Estimated by a model fitted to DFT

1. Ni(001) bonded to N-terminated Ta2N(11−21): ML-estimated r²SCAN+rVV10 (remark: this method has passed no lab check, and failed one on pairs that react) work of separation 3.5 J/m^2
2. orthorhombic VB(001)/hexagonal YGa2(10-11): ML-estimated r²SCAN+rVV10 work of separation 3.5 J/m^2
3. 413 MAX phase AlTi4N3(0001)/face-centered cubic Ag(110): ML-estimated r²SCAN+rVV10 work of separation 3 J/m^2
4. AuCu3-type TmIn3(111)/cubic YH2(111): ML-estimated r²SCAN+rVV10 work of separation 1.6 J/m^2
5. orthorhombic ZrSi(111)/α-Po(100): ML-estimated r²SCAN+rVV10 work of separation 1.1 J/m^2
6. tetragonal Ta2Se(001)/cubic NbC(100): ML-estimated r²SCAN+rVV10 work of separation 0.8 J/m^2
7. tetragonal NbPd3(112)/α-Cr2O3(01-12): ML-estimated r²SCAN+rVV10 (remark: this method failed a lab check: work of separation) work of separation 2.6 J/m^2
8. hexagonal Ti3Se4(10-10)/cubic Ge(110): ML-estimated r²SCAN+rVV10 (remark: this method failed a lab check: work of separation) work of separation 1.4 J/m^2
9. hexagonal AlN(10-10)/orthorhombic KO(111): ML-estimated r²SCAN+rVV10 work of separation 0.7 J/m^2
10. hexagonal Yb3Si5(10-11)/D03 LaMg3(110): ML-estimated r²SCAN+rVV10 work of separation 1.8 J/m^2
11. monoclinic Ni3Sn4(20-1)/MAX-phase Ti2GaN(0001): ML-estimated r²SCAN+rVV10 work of separation 3.8 J/m^2
12. hexagonal Ti2AlC(0001)/zircon-type TaBO4(110): ML-estimated r²SCAN+rVV10 (remark: this method failed a lab check: work of separation) work of separation 3.6 J/m^2
13. cubic Pd16S7(110)/cubic CdTe(110): ML-estimated r²SCAN+rVV10 (remark: this method failed a lab check: work of separation) work of separation 1.5 J/m^2
14. tetragonal RbAgO(101)/trigonal SrSb2O6(10-11): ML-estimated r²SCAN+rVV10 work of separation 0.7 J/m^2
15. tetragonal Tb2O2Te(103)/β-BaCu4S3(011): ML-estimated r²SCAN+rVV10 work of separation 1 J/m^2
16. hcp Os(10-11)/trigonal PtSe2(0001): ML-estimated r²SCAN+rVV10 work of separation 2 J/m^2